At the ML-r2SCAN, quasi-harmonic to first order level, HfLu₂O₅ (space group Pmmn, No. 59) shows a mean linear thermal expansion at 300 K by r2SCAN of 4 10⁻⁶/K.
According to ML-HSE, NaMn₂Te₂PtO₁₀ (space group C2/m, No. 12) has an electronic permittivity of 4.1.
According to ML-r²SCAN, GaZn₂Ca₅ (space group Pbam, No. 55) has an energy of formation of -0.2 eV per atom.
At the ML-HSE level, ScAgCaSe₃ (space group P2₁/m, No. 11) shows an estimated band gap of 1.3 eV.
At the ML-r²SCAN level, OsZr on amorphous ZrO₂ (remark: a learned potential made the glass) shows a unrelaxed work of separation of 3.8 J/m².
According to ML-r2SCAN+rVV10, C₁₀H₇F₂MnO₂ (space group P-1, No. 2) has an energy of formation of -0.4 eV per atom.
At the ML model of the study of a defect (r2SCAN, against HSE06's band edges) level, substitutional nitrogen on the oxygen site (N_O) in HfO₂ (hafnium(IV) oxide) (space group Pca2₁, No. 29) (remark: further charges may be stable) shows a defect's formation energy in mid-gap, under the growth that favours it of 1.2 eV.
At the ML-r²SCAN level, the (010) surface of Na4Sr2SiAs4 (space group Cc) shows a surface energy of 0.6 J/m².
At the ML-r²SCAN level, Zr6Pt2Ga (space group Immm) shows an estimated band gap of 0.0 eV.
At the ML-r²SCAN level, Co₄Mn₂SbAs (space group C222₁, No. 20) shows a shear modulus of 79 GPa.
At the ML-r²SCAN level, Ga₂Au₄MgBa (space group Cm, No. 8) shows an estimated band gap of 0.0 eV.
At the ML-r²SCAN level, MgTi₂Si (space group Fm-3m, No. 225) shows a plasma frequency of 3.1 eV.